# Approximate values from a learned model (not simulated directly)

When the CaO(001)/CuPd(110) interface is calculated with ML-r2SCAN+rVV10 (remark: this method failed a lab check), the interfacial cleavage energy is 1.1 J m⁻².
We ran ML-r2SCAN+rVV10 with HSE06 band edges on the Ta$_2$O$_5$(100)/Zn(0001) interface and found that its n-type barrier height is 0.4 eV.
We ran ML-r2SCAN+rVV10 on Fm-3m YB12(100) on P63/mmc Hf(0001) (remark: this method failed a lab check) and found that its work of separation (WoS) is 5.2 J m⁻².
We ran ML-r²SCAN on ScCrCo$_8$GeRu (Ima2) and found that its B$_0$ is 171 GPa.
When the (11-20) surface of NaGe$_{10}$MoTe$_8$Se$_4$ (P3m1) is calculated with ML-r2SCAN+rVV10, the E$_{vac}$ − E$_{VBM}$ is 4.7 eV.
When Ge$_4$Se$_{73}$Te$_{23}$ glass is calculated with ML-r2SCAN+rVV10 (remark: a learned potential made the glass), the volumetric mass density is 4.7 g/cm^3.
We ran ML-r²SCAN on V$_2$Se$_3$ (R3) and found that its B$_0$ is 67 GPa.
We ran ML-r2SCAN with hybrid band edges on a-ZrO$_2$/InSb (remark: a learned potential made the glass; this method failed a lab check) and found that its conduction band offset (barrier for electrons) is 2.7 eV.
We ran ML-r²SCAN on Ga6Ni7 (R-3m) (remark: without LO-TO splitting) and found that its highest Γ-point phonon frequency is 314 cm^-1.
When As$_9$Ga$_{30}$Ge$_6$S$_{55}$ glass is calculated with ML-r2SCAN+D3 (remark: a learned potential made the glass), the energy of formation per atom is -0.5 eV per atom.
When the HfGeO$_4$(112)/Ni(111) interface is calculated with ML-r2SCAN+rVV10 with HSE06 band edges, the n-type barrier height is 2.9 eV.
We ran ML-r²SCAN on amorphous W84Ca16 oxynitride with 62% N (remark: a learned potential made the glass) and found that its static k value is 18.
When the (0001) surface of Fe (R-3m) is calculated with ML-r2SCAN+rVV10, the electron work function is 4.5 eV.
When C$_{14}$H$_4$N$_2$O$_8$Sr$_2$ (C2/c) is calculated with ML-r2SCAN+rVV10, the shear modulus is 15 GPa.
When Tl2HgTcCl8 (P-1) (at 300 K) is calculated with ML-r2SCAN+rVV10, the phonon thermal conductivity of the isotopically pure crystal is 0.4 W/mK.
When Ga$_{46}$S$_{54}$ glass is calculated with ML-r2SCAN+D3 (remark: a learned potential made the glass), the predicted electronic band gap ignoring tail states is 2.4 eV.
We ran ML-r²SCAN on Ti$_2$In$_9$ (P-3m1) and found that its plasma frequency ω$_p$ is 3.4 eV.
When the Sr-terminated SrZrO$_3$(101)/Zr(0001) interface is calculated with ML-r2SCAN+rVV10 (remark: this method failed a lab check), the interfacial cleavage energy is 1.5 J m⁻².
We ran ML-r²SCAN on a NiSi contact on AlSb(001) and found that its areal energy density of the interface is 1.1 J m⁻².
We ran ML-HSEsol on ZnSi2Ag3P9 (C2/m) (remark: without LO-TO splitting) and found that its highest Γ-point phonon frequency is 531 cm^-1.
We ran ML-r2SCAN+U and HSE06 on Zn$_2$VO(AsO$_4$)$_2$ (I4cm) and found that its static dielectric constant is 7.
We ran ML-r2SCAN+rVV10 with HSE06 band edges on the Ti(0001)/1L α-In$_2$Se$_3$ (octahedral In down) contact (remark: this method failed a lab check) and found that its n-type barrier height is 0.5 eV.
We ran ML-r²SCAN on Sn$_3$WO$_6$ (R-3) and found that its electronic contribution to the dielectric constant from r2SCAN is 6.9.
We ran ML-r²SCAN on Al$_2$In$_6$As$_5$P$_3$ (P2$_1$) and found that its mean linear CTE at 300 K is 5 ppm/K.
We ran ML-r2SCAN+U on the (12-32) surface of FeSeF$_7$ (R3m) and found that its specific surface energy is 0.3 J m⁻².
When the Na$_{0.5}$Ag$_{0.5}$TaO$_3$–BiGa$_{0.25}$Sc$_{0.75}$O$_3$ heterointerface on a (001) NdScO$_3$ substrate is calculated with an ML model of a dielectric-dependent hybrid+SOC (remark: this method failed a lab check), the valence band offset of the first layer with respect to the second layer is -0.4 eV.
We ran ML-HSE06+SOC on Hg0.125Cd0.875Te/MgTe on Zn0.625Cd0.375Te(001) (remark: this method failed a lab check) and found that its conduction band offset of the second layer with respect to the first layer is 1.2 eV.
We ran ML-r2SCAN+rVV10 with HSE06 band edges on orthorhombic RuP$_2$(101) covered by chalcopyrite-type ZnSnSb$_2$(110) and found that its valence band offset of the film with respect to the substrate is 0.4 eV.
When a WNi$_4$ contact on CdS(10-10) is calculated with ML-r2SCAN with HSE06 band edges (remark: this method failed a lab check), the n-type barrier height is 0.3 eV.
We ran ML-r²SCAN on ZrZnFeCo (F-43m) and found that its ΔH$_f$ is 0.0 eV per atom.
We ran ML-r²SCAN on Ca₂MnC₁₀ (Pbam) and found that its plasma frequency ω$_p$ is 2.2 eV.
When the (110) surface of CaPu$_3$GaTe$_4$O$_4$ (P4mm) is calculated with an ML model of the study of adsorption in HSE06+D4 (starting from r2SCAN's structures), the C* adsorption energy ΔE$_{ads}$ (hybrid DFT, HSE06+D4) is 4.1 eV.